Within ML-HSE06 with spin–orbit coupling, GaAs0.3125Sb0.6875/AlSb on Al0.4375Ga0.5625As(001) (remark: this method failed a lab check) is found to have a conduction band step from GaAs0.3125Sb0.6875 to AlSb of -0.24 eV.

Pt3PdNi2Sr3 (#107) was studied in ML-r²SCAN, where its intraband plasma frequency equals 2.54 eV.